Estimates, from a fitted model

Columns: ML-estimated Debye temperature [kelvins]; ML-estimated average atomic volume [Å^3]; ML-estimated enthalpy of formation [eV/atom]; ML-estimated Young's modulus E [GPa]
V4SnBi2 232 19.35 -0.12 100
YSn1.8Te0.2 241 26.2 -0.75 90
Fe7Sb11O38 (P63) 554 11.13 -1.66 250
ScNb2 233 19.84 -0.03 75
Ba3.6Cr0.4As2.6 177 33.9 -1.16 46
Zn0.93Sn0.07S 331 20.3 -0.98 80
LuZn2 270 19.09 -0.42 110
AsAlI2 140 35.1 -0.57 20
Mn13Al4Si2Nb2O28 525 11.25 -2.60 150
CoNi2Ge 325 11.27 -0.24 130
TmCr6Ge6 468 14.61 -0.25 200
Zr2Ni0.41Fe0.59 237 18.83 -0.27 77
Ho26Co8In9 214 24.9 -0.44 90
MgSb4S8 233 23.8 -0.47 43
SmSb3Cu 217 24.5 -0.59 78
BaGaSbO5 380 14.32 -2.35 130
BaCa4S2C4 312 20.9 -1.01 64
LuPd2 244 17.68 -0.87 140
Cs3TlCl6 115 34.7 -1.75 13
TiMnP (F-43m) 564 12.99 -0.98 270
TaGaRe 338 15.46 -0.31 300
LaPdF 244 19.60 -2.37 80
Hg0.2Sn0.8S0.2Te0.8 155 30.2 -0.29 38
Co2B24C 1144 7.19 -0.14 440
PrCoSi2 412 17.30 -0.72 160
Mg3Cr2In18 169 23.6 -0.08 49
Ca2P2Al (Immm) 408 22.5 -1.13 90
DyRe2 242 18.49 -0.22 170
LuSi2Os3 323 15.28 -0.54 260
GeCu3N 309 12.40 0.10 120
GdFeB2 470 12.14 -0.51 230
Ce3Ni 144 27.9 -0.23 34